# Estimates from a network trained on simulations for real and hypothetical materials (not calculations)

- In4Y6SbTe9 (P4mm, No. 99), (100) surface plane: ML-r2SCAN+rVV10 electron work function 4.06 eV
- sodium silver cadmium telluride (NaAgCdTe2) (P3m1, No. 156): ML-DFT-r2SCAN effective mass of holes 0.60 m_e
- tetragonal YSi2(001)/Mg2V2O7(001): ML-r2SCAN+rVV10 with HSE06 band edges (remark: this method failed a lab check) Ec − EF at the interface 0.41 eV
- Hf-Cu-Zn compound HfCu2Zn3 (P6/mmm, No. 191), (10-10) surface plane: ML-DFT-r2SCAN electron work function 4.30 eV